| crystal | symmetry | system | method | result |
|---|---|---|---|---|
| Ti3SbO | Cmcm | (130) face | ML-RPBE | RPBE adsorption energy of O -2.3 eV |
| TiCa2Na4P4 | P2/c | (011) face | ML-DFT-r2SCAN | r²SCAN adsorption energy of H2O -0.8 eV |
| AuAl4Zr | F-43m | (111) face | ML-RPBE | RPBE adsorption energy of N -1.1 eV |
| PtRhFe2 | Cmmm | (010) face | ML-RPBE | RPBE adsorption energy of H -0.3 eV |
| Ni3TcInMg14NaO20 | P1 | (01-1) face | ML-DFT-r2SCAN | E_ads(Cl) from r2SCAN -1.8 eV |
| AgRh2La5 | I4/mcm | (211) face | ML-RPBE | RPBE adsorption energy of C 1.9 eV |
| V2ScYO8 | I-4m2 | (112) face | an ML model of the study of adsorption in HSE06 (starting from r2SCAN's structures) | adsorption energy E_ads of OH calculated with the HSE06 hybrid functional 1.9 eV |
| Zr2Cd3O7 | Cmc21 | (100) face | ML-RPBE | RPBE adsorption energy of C 4.3 eV |
| HfSnO4 | Cmmm | (010) surface | ML-DFT-r2SCAN | r²SCAN adsorption energy of CO -0.7 eV |
| Ag2Mg3 | I4/mmm | (001) face | ML-BEEF-vdW, on RPBE's structures | E_ads of HCOO (BEEF-vdW) -2.8 eV |
| Pt2Rh | Pa-3 | (100) surface | ML-RPBE | RPBE adsorption energy of O 1.1 eV |
| Ti4Si2O9 | C2/m | (10-1) face | ML-RPBE | RPBE adsorption energy of S -1.6 eV |